# A fitted model's guesses for known or invented materials (not simulated directly)

* ordered Mg1.2Hg0.8MoSO7 (Pm): ML-r2SCAN largest thickness coupling k2 0.9 %